# Predictions of a model fitted to DFT for possibly hypothetical materials

We ran ML-DFT-r2SCAN on a (0001)-oriented Ga6Ag surface (space group R-3m) and found that its surface energy per unit area is 0.49 J m-2. We ran ML-DFT-r2SCAN on a (101)-oriented Ga2SrSi2 surface (space group P2/m) and found that its surface energy per unit area is 0.71 J m-2.